Estimates, from a fitted model

For each compound: ML-estimated bulk modulus B [gigapascals]; ML-estimated average volume per atom [Å³]; ML-estimated Debye temperature [K]; ML-estimated enthalpy of formation ΔH_f [eV/atom]
Co(HS)₂: 28.7 13.97 283 -0.34
YAl₄Fe: 103 16.93 504 -0.44
Y2MnZnO6: 180 11.14 475 -2.94
LiNi₂As₂ (I4/mmm): 88 14.88 272 -0.42
CoReOsRu: 342 13.26 462 -0.05
Mn₈O₂₇Sr₂Y₆: 200 11.11 595 -2.82
V₂Si: 187 13.31 585 -0.55
SrBi₂O₄ (C2/m): 27.7 18.16 200 -1.82
CaLu₂Pt₂: 92 22.6 184 -1.05
CsEu(WO₄)₂ (P2/c): 87 14.70 292 -2.70
Ca₀.₂₀₂Hg₀.₈₀₈Sn₁.₀₁Fe₀.₀₁Si₀.₉₈O₅: 127 12.68 385 -2.16
AlSiMo: 175 14.27 591 -0.44
CaCr2Se2Br4: 27.1 25.2 200 -1.32
Te₀.₉₇W₀.₀₃O₂: 49.9 14.74 241 -1.15
SbS: 26.8 25.5 202 -0.27
KBr₀.₉₂I₀.₀₈: 14.9 36.8 164 -2.01